At the ML-r²SCAN+rVV10 level, a Fe(110) coating on Hf-terminated aluminium diboride-structured HfB₂(0001) (remark: this method failed a lab check) shows a wetting angle of 47 deg.

According to ML-r²SCAN+rVV10, Cs₁₂KSr₂NpI₂₂ (space group No. 107) has a VB1–VB2 splitting in the spin channel of the VBM of 0.01 eV.